Estimated by a model fitted to DFT

## α-W(111) deposited on LaNi2(111)
ML-r2SCAN+rVV10 results
work per unit area to separate the interface into two free surfaces: 3.34 J/m²

## Nb3Te(111) deposited on Ti(10-10)
ML-r2SCAN+rVV10 results
work per unit area to separate the interface into two free surfaces: 4.19 J/m²

## TaSb2(10-1) deposited on PtCoO2(0001)
ML-r2SCAN+rVV10 results
work per unit area to separate the interface into two free surfaces: 3.54 J/m²

## Os(0001) deposited on Mn2Au(001)
ML-r2SCAN+rVV10 results
work per unit area to separate the interface into two free surfaces: 4.35 J/m²

## Fe(111) deposited on Al4C3(0001)
ML-r2SCAN+rVV10 results
remark: this method failed a lab check: work of separation
work per unit area to separate the interface into two free surfaces: 1.72 J/m²

## Nb3Au(100) deposited on InTe(111)
ML-r2SCAN+rVV10 results
work per unit area to separate the interface into two free surfaces: 2.57 J/m²

## NdMg2(111) deposited on VB2(10-11)
ML-r2SCAN+rVV10 results
work per unit area to separate the interface into two free surfaces: 2.79 J/m²

## Cu3Au(111) deposited on C-terminated Ti3AlC(001)
ML-r2SCAN+rVV10 results
remark: this method has passed no lab check, and failed one on pairs that react
reversible work per unit area to separate the interface into two free surfaces: 2.81 J/m²

## TaN(10-11) (P-62m) deposited on Ta(100)
ML-r2SCAN+rVV10 results
work per unit area to separate the interface into two free surfaces: 3.9 J/m²

## Pnma Cr3C2(101) on I4/mcm Mo2B(211)
ML-r2SCAN+rVV10 results
work per unit area to separate the interface into two free surfaces: 5.32 J/m²

## CuTe(001) deposited on NiSb2(010)
ML-r2SCAN+rVV10 results
work per unit area to separate the interface into two free surfaces: 0.36 J/m²

## ZnTe(110) deposited on RuSb2(010)
ML-r2SCAN+rVV10 results
work per unit area to separate the interface into two free surfaces: 0.97 J/m²

## TaO2(110) deposited on Ba2NF(0001)
ML-r2SCAN+rVV10 results
remark: this method failed a lab check: work of separation
work per unit area to separate the interface into two free surfaces: 1.71 J/m²

## P-31c Ti3O(0001) on P-3m1 MgBe2N2(0001)
ML-r2SCAN+rVV10 results
remark: this method failed a lab check: work of separation
work per unit area to separate the interface into two free surfaces: 2.89 J/m²

## Pnma SrCO3(001) on C2/m NiPS3(001)
ML-r2SCAN+rVV10 results
work per unit area to separate the interface into two free surfaces: 0.4 J/m²

## Bi2O3(10-1) deposited on Ba2ZrO4(110)
ML-r2SCAN+rVV10 results
work per unit area to separate the interface into two free surfaces: 0.53 J/m²